compound; symmetry; method; result
Ta2TiAl2Ga4Au2; P3; ML-r2SCAN; ħω_p 3.03 eV
Zr3TaRu4; R-3m; ML-r2SCAN; ħω_p 4.33 eV
Ba2AlSn3; Cm; ML-r2SCAN; ħω_p 2.68 eV
Sb2O3F3; R32; ML-r2SCAN+rVV10; ħω_p 2.84 eV
Ta2W5Mo; Pbam; ML-r2SCAN; ħω_p 6.22 eV
MgHfPd6; P4/mmm; ML-r2SCAN; ħω_p 4.37 eV
Hf3TaFe4Mo3Ru; R-3m; ML-r2SCAN; ħω_p 2.51 eV
Ti6Ga6FeNi8Rh; Immm; ML-r2SCAN; ħω_p 2.23 eV
Y2PdGa3Mn4; P-4m2; ML-r2SCAN; ħω_p 2.17 eV
Ti4ZnAl3; P4/mmm; ML-r2SCAN; ħω_p 3.83 eV
Ti3Si2; P4/mbm; ML-r2SCAN; r2SCAN plasma frequency 3.35 eV
AgSnIrS3; Cmcm; ML-r2SCAN, from the Fermi surface; mean plasma energy ħω_p 0.83 eV
Mg2RhIr5B2; P4/mbm; ML-r2SCAN; ħω_p 4.10 eV
Sr3Rh4C4; Immm; ML-r2SCAN; ħω_p 2.76 eV
Ti6PtTe2; Amm2; ML-r2SCAN; ħω_p 2.31 eV
La4Mn3Sb8; P-4m2; ML-r2SCAN; ħω_p 3.54 eV
Cu2CrFeSe4; I-42m; ML-r2SCAN; ħω_p 1.46 eV
Sr3AlB8; P6/mmm; ML-r2SCAN; r2SCAN plasma frequency 4.19 eV
Sr2RuIrGe2; P-6m2; ML-r2SCAN+rVV10; ħω_p 3.74 eV
Ca2AlInO; P4/mmm; ML-r2SCAN; ħω_p 2.93 eV
BaSr6Ca2Si4; P6/mmm; ML-r2SCAN; ħω_p 0.74 eV
Sc6Ge9Pt4Rh3Au8; P-4m2; ML-r2SCAN; ħω_p 3.30 eV
Zr4Al6Ni3Ge2Ru3; R-3m; ML-r2SCAN; ħω_p 2.43 eV
Hf2SbIr; P31; ML-r2SCAN, from the Fermi surface; mean plasma energy ħω_p 2.28 eV